Approximate values from a learned model for known or invented materials (not simulated directly).

Mg<sub>17</sub>Ni<sub>18</sub>RhO<sub>36</sub> (P-1, triclinic) (at 300 K) was studied in ML-r²SCAN+U, where its lattice thermal conductivity without isotope scattering equals 19.9 W m⁻¹ K⁻¹. Within ML-r²SCAN+rVV10, Pr<sub>4</sub>Si<sub>7</sub>S<sub>20</sub> (P-4, tetragonal) (at 300 K) is found to have a lattice thermal conductivity without isotope scattering of 1.35 W m⁻¹ K⁻¹. Zn<sub>2</sub>SbBr (Pna2<sub>1</sub>, orthorhombic) (temperature: 300) was studied in ML-r²SCAN+rVV10, where its lattice contribution to the thermal conductivity at 300 K (directional average, single isotope per element, r2SCAN + BTE) equals 0.61 W m⁻¹ K⁻¹. Within ML-r²SCAN+rVV10, TaGe<sub>2</sub>SbTe<sub>6</sub> (P2<sub>1</sub>2<sub>1</sub>2<sub>1</sub>, orthorhombic) (temperature: 300) is found to have a lattice contribution to the thermal conductivity at 300 K (directional average, single isotope per element, r2SCAN + BTE) of 1.17 W m⁻¹ K⁻¹. Within ML-r²SCAN+U, Ca2Sb2O2Se3 (C2/m) (at 300 K) is found to have a lattice thermal conductivity without isotope scattering of 1.54 W m⁻¹ K⁻¹. As<sub>4</sub>TeSe<sub>5</sub> (Cmme, orthorhombic) (temperature: 300) was studied in ML-r²SCAN+rVV10, where its lattice contribution to the thermal conductivity at 300 K (directional average, single isotope per element, r2SCAN + BTE) equals 1.19 W m⁻¹ K⁻¹. Within ML-DFT-r2SCAN, Sr<sub>2</sub>SiO<sub>4</sub> (Fddd, orthorhombic) (temperature: 300) is found to have a lattice contribution to the thermal conductivity at 300 K (directional average, single isotope per element, r2SCAN + BTE) of 4.8 W m⁻¹ K⁻¹. Pb<sub>2</sub>FeF<sub>6</sub> (P4<sub>2</sub>/mnm, tetragonal) (at 300 K) was studied in ML-r²SCAN+U, where its lattice thermal conductivity without isotope scattering equals 1.41 W m⁻¹ K⁻¹.